Values estimated by a neural network for materials that may not exist:

With ML-r2SCAN, we obtain for a Ba6Ga2N4O3(-121) slab (space group P-1, triclinic) a γ_surf of 0.5 J m⁻².